These calculated values have been blurred a little, so none is exact.

With the approximate HSE functional, the interfacial segregation energy relative to bulk Si0.75Ge0.25 for the Na interstitial at the interface between Si0.75Ge0.25 and the Si(001) substrate (1.69×10¹⁴ cm⁻²) (remark: the alloy is an ordered stand-in) works out to -0.03 eV.
In approximate r²SCAN+rVV10 with HSE06 band edges, the VBO (CdSe relative to KPrTe2) associated with the cubic CdSe(110)/KPrTe2(10-11) heterointerface (remark: 4f levels left out) is -0.32 eV.
Evaluating the complex binding energy for neutral pair from neutral constituents (positive if bound) for the Ge_Ga-N_O complex in monoclinic gallia with approximate HSE gives about 2.43 eV.
Modelling single-layer WSSe (Se side down) supported on Nb(110) (remark: this method failed a lab check: a barrier's change between two contacts, against spectra) with approximate r²SCAN+rVV10 with HSE06 band edges, one finds that the p-SBH is 1.4 eV.
The approximate HSE result for the complex binding energy for neutral pair from neutral constituents (positive if bound) of the Sc_Si-Sc_Si complex in 4H-carborundum (P63mc) is about 0.41 eV.
When Cl_i migration in GeO2 (germanium oxide) (P3121, α-quartz, -1 charge state) is treated with approximate r²SCAN, the E_m along [0 0 1] is about 0.4 eV.
Approximate r²SCAN predicts the formation energy of a vacancy for Cu migration by the vacancy mechanism in Nb (Im-3m, bcc, on Nb's site, paired with a vacancy of Nb) to be 2.65 eV.
Using approximate r²SCAN, we find that the activation energy of diffusion for vacancy-mediated Ga diffusion on the Ti sublattice in Ti (titanium) (P63/mmc, hcp) is about 3.53 eV.
Method: approximate r²SCAN+rVV10; property: work of separation; structure: Au(001) on a NiGe(210) substrate; value: about 2.3 J/m^2.
Approximate HSE | Mg on Hf's site next to Sr on Hf's site in monoclinic HfO2 (P21/c) (remark: the host may rearrange around Mg_Hf–Sr_Hf(0)) | metastable acceptor level (0/-) below E_c | about 4.37 eV
The entry for the N_O-Nb_Hf complex in baddeleyite-type hafnium dioxide records the approximate HSE metastable donor level (+/0) above E_v as 1.2 eV.
Within approximate r²SCAN, the ΔE relative to the closest pair (lowest found, q = -1, d = 4.34 Å) for the C_O-Si_Ga complex in beta-gallia (C2/m) comes to 0.24 eV.
The table lists the approximate HSE band offset shift (In0.5Al0.5As − InP) for Ga_Al or Ga_In at the In0.5Al0.5As/InP(001) interface (1.43×10¹⁴ cm⁻²) as about 0.0 eV.
Property: work of separation; system: PtSi(101) on LaGaO3(001) (remark: this method failed a lab check: work of separation); approximate r²SCAN+rVV10 value: about 1.10 J/m^2.
We consider C migration by the interstitial mechanism in Ta (Im-3m, bcc), for which the approximate r²SCAN three-dimensional migration energy is 1.7 eV.
